Estimated by a model fitted to DFT

compound; method; remark; work of separation [J/m²]
monoclinic In₆S₇(100) on tetragonal Dy₂O₂Te(103); ML-r2SCAN+rVV10; -; 0.9
Ce(111) on SrO(110) (rock salt structure); ML-r2SCAN+rVV10; this method failed a lab check: a work of adhesion's change between two substrates; 1.8
Fm-3m PbSe(100) on Fm-3m GeTe(111); ML-r2SCAN+rVV10; -; 0.4
Pnma TiSi(210) on Fm-3m NbN(100); ML-r2SCAN+rVV10; -; 1.9
hexagonal Hf₃Al₃C₅(0001) on rhombohedral CuAlO₂(11-20); ML-r2SCAN+rVV10; this method failed a lab check: work of separation; 2.1
tetragonal TaAs(001) on hexagonal Ru(0001); ML-r2SCAN+rVV10; -; 5.8
hexagonal TaB₂(0001) on orthorhombic TiGe₂(111); ML-r2SCAN+rVV10; -; 3.8
Pm-3m ScPt3(110) on I4/mmm La2BiO2(103); ML-r2SCAN+rVV10; -; 2.2
Pm-3m MgPd(110) on Pm-3m ErMg(111); ML-r2SCAN+rVV10; -; 2.4
orthorhombic RuB₂(110) on TaN(10-10) [P-6m2]; ML-r2SCAN+rVV10; -; 2.3
cubic PtP₂(110) on tetragonal CuAlSe₂(110); ML-r2SCAN+rVV10; -; 1.5
La(111)–LiAlO₂(100) interface; ML-r2SCAN+rVV10; this method failed a lab check: a work of adhesion's change between two substrates; 0.5
P3121 BeF2(10-10) on I4/mmm Sr2TiO4(110); ML-r2SCAN+rVV10; -; 1.5
tetragonal CuAu(110) on cubic BP(110); ML-r2SCAN+rVV10; this method failed a lab check: work of separation; 2.1
Fm-3m ScS(100) on Fm-3m Au(110); ML-r2SCAN+rVV10; -; 1.8
cubic ScS(100) on antifluorite Na₂O(110); ML-r2SCAN+rVV10; this method failed a lab check: work of separation; 1.5
tetragonal WSi₂(001) on cubic ErSb(100); ML-r2SCAN+rVV10; -; 1.7
wurtzite-stannite Cu₂CdSiS₄(110) on wurtz-stannite Cu₂MgSiSe₄(110); ML-r2SCAN+rVV10; -; 0.9
Pnma PdGe(101) on P63/mmc Re(10-11); ML-r2SCAN+rVV10; -; 4
fcc Cu(111) on trigonal CaMg₂Sb₂(10-11); ML-r2SCAN+rVV10; this method failed a lab check: work of separation; 1.4
Pm-3m Ti3AlC(110) on Im-3m Fe(100); ML-r2SCAN+rVV10; -; 5.1
P63/mmc Ti(10-11) on Cmc21 Bi2GeO5(110); ML-r2SCAN+rVV10; this method failed a lab check: work of separation; 4.7
Na(110)–TiC(110) interface; ML-r2SCAN+rVV10; this method has passed no lab check, and failed one on pairs that react; 1.5
tetragonal Mo₂B(211) on NaCl-type NdSb(100); ML-r2SCAN+rVV10; -; 2.2
hexagonal Co(10-10) on bct In(110); ML-r2SCAN+rVV10; -; 2.4
trigonal CaCd₂P₂(0001) on trigonal MgI₂(01-11); ML-r2SCAN+rVV10; -; 0.5
Fm-3m Ir(100) on Pbam Bi2Al4O9(100); ML-r2SCAN+rVV10; this method failed a lab check: work of separation; 0.7
defect chalcopyrite ZnAl₂Se₄(100) on orthorhombic CdP₂(100); ML-r2SCAN+rVV10; -; 0.3
cubic Ir(111) on hexagonal NbSi₂(10-11); ML-r2SCAN+rVV10; -; 4.8
Li(110)–ReO₃(110) interface; ML-r2SCAN+rVV10; this method has passed no lab check, and failed one on pairs that react; 2.5
hexagonal YSi₂(10-11) on orthorhombic perovskite SrRuO₃(100); ML-r2SCAN+rVV10; -; 2.2
P63/mmc Ti3SiC2(0001) on Pm-3m LaCd(100); ML-r2SCAN+rVV10; -; 3.2